Approximate values: calculated results with some random noise added.

The entry for the Ti-Be pair (Ti_Ga–Be_Ga) in β-Ga2O3 (C2/m, #12) (remark: the host may rearrange around Be_Ga–Ti_Ga(+2)) records the approximate DFT-r2SCAN transition level ε(2+/+) measured from the VBM as about -0.35 eV.
System: the H-Al pair (H_i–Al_Zn) in O1 Zn1 (remark: at or just beyond a band edge in HSE06); functional: approximate PBE0; transition level ε(2+/0) measured from the VBM: 3.2 eV.
For a vacancy of Hf next to interstitial Li in monoclinic HfO2 (P21/c) (remark: the atom fills the vacancy), approximate DFT-r2SCAN gives the transition level ε(−/3−) measured from the VBM as 0.7 eV.
Going by approximate DFT-r2SCAN, the transition level ε(0/−) measured from the VBM for Li on Ga's site next to Si on Ga's site in β-Ga2O3 (C2/m) should be about 0.5 eV.
Approximate DFT-r2SCAN transition level ε(2−/3−) measured from the VBM for the Hf-C pair (Hf_Al–C_Al) in α-Al2O3 (remark: C_Al–Hf_Al(-2) has rearranged away from the named sites; C_Al–Hf_Al(-3) has rearranged away from the named sites; the host may rearrange around C_Al–Hf_Al(-3)): about 5.5 eV.
